Estimates, from a fitted model

# ML-estimated microhardness [HV]; ML-estimated formation enthalpy [eV/at.]; ML-estimated thermal conductivity [W/(m K)]
Gd2.985Nd0.015Sc1.98Cr0.02Ga3O12, 1188, -3.28, 3.62
MgSiN₂Er₀.₀₀₄Yb₀.₀₁₆O₀.₀₃, 1695, -1.42, 18.1
ScPSn, 431, -0.97, 22.5
LaCr₂, 329, 0.15, 5.3
Al₀.₉₃Ta₀.₀₆B₁.₉₄, 1380, -0.17, 110
Ag₂CaGe, 233, -0.37, 24.7
MgCo₆B₇Mo₆C, 1446, -0.36, 11.0
CdSiN₂ (I4̄2d, #122), 1313, -0.72, 13.5